Rough figures, taken from calculations and perturbed at random

{"formula": "m-hafnium oxide", "case": "nitrogen–tantalum defect pair (N_O–Ta_Hf)", "xc": "approximate HSE06", "remark": "N_O–Ta_Hf(+6) has rearranged away from the named sites; N_O–Ta_Hf(+6) may not be converged; the host may rearrange around N_O(+6); N_O(+6) may not be converged", "binding energy (positive if they attract) (Fermi level at the host's own trapped hole's level) [eV]": -1.28}
{"formula": "beta-gallium oxide", "case": "indium–nitrogen defect pair (In_Ga–N_O)", "xc": "approximate HSE06", "remark": "In_Ga–N_O(+5) can rearrange into a lower defect; the host may rearrange around In_Ga–N_O(+5); In_Ga–N_O(+5) may not be converged", "binding energy (positive if they attract) (In_Ga(0) + N_O(+4) + h⁺ → In_Ga–N_O(+5)) [eV]": -1.93}
{"formula": "molybdenite (molybdenum disulfide)", "sg": "P6_3/mmc", "case": "titanium–hydrogen defect pair (Ti_Mo–H_i)", "xc": "approximate HSE06", "binding energy (positive if they attract) (Ti_Mo(-2) + H_i(+1) → Ti_Mo–H_i(-1)) [eV]": 1.02}
{"formula": "wurtzite ZnO", "sg": "P63mc", "case": "In on Zn's site next to a vacancy of Zn", "xc": "approximate HSE06", "binding energy (positive if they attract) (In_Zn(+1) + v_Zn(-1) → In_Zn–v_Zn(0)) [eV]": 0.82}
{"formula": "silicon-I", "case": "arsenic–silicon defect pair (As_Si–Si_i)", "xc": "approximate HSE06", "remark": "As_Si–Si_i(0) has rearranged away from the named sites", "binding energy (positive if they attract) (between neutral defects) [eV]": 1.4}
{"formula": "3C-silicon carbide", "sg": "F-43m", "case": "boron–oxygen defect pair (B_Si–O_C)", "xc": "approximate HSE06", "binding energy (positive if they attract) (between neutral defects) [eV]": 4.07}
{"formula": "alpha-germanium", "case": "silicon–oxygen defect pair (Si_Ge–O_i)", "xc": "approximate HSE06", "binding energy (positive if they attract) (between neutral defects) [eV]": 1.2}
{"formula": "wurtzite gallium nitride", "case": "oxygen–tin defect pair (O_N–Sn_Ga)", "xc": "approximate HSE06", "binding energy (positive if they attract) (Fermi level at the valence band's top) [eV]": -0.42}
{"formula": "sinoite (disilicon dinitride oxide)", "case": "carbon–hydrogen defect pair (C_N–H_i)", "xc": "approximate HSE06", "remark": "C_N–H_i(-2) is lower with its parts further apart", "binding energy (positive if they attract) (C_N(-1) + H_i(-1) → C_N–H_i(-2)) [eV]": -0.93}
{"formula": "alpha-tin monoxide", "case": "sodium–sodium defect pair (Na_Sn–Na_Sn)", "xc": "approximate HSE06", "binding energy (positive if they attract) (Fermi level at the valence band's top) [eV]": -0.54}
{"formula": "monoclinic zirconia", "sg": "P2_1/c", "case": "strontium–yttrium defect pair (Sr_Zr–Y_Zr)", "xc": "approximate HSE06", "binding energy (positive if they attract) (Sr_Zr(-2) + Y_Zr(-1) → Sr_Zr–Y_Zr(-3)) [eV]": -0.64}
{"formula": "tetragonal strontium titanate", "sg": "I4/mcm", "case": "aluminum–vacancy defect pair (Al_Ti–V_Sr)", "xc": "approximate HSE06", "remark": "sensitive to the host's soft mode; the perfect host can distort, which the reference lacks", "binding energy (positive if they attract) (Al_Ti(-1) + v_Sr(-2) → Al_Ti–v_Sr(-3)) [eV]": -0.2}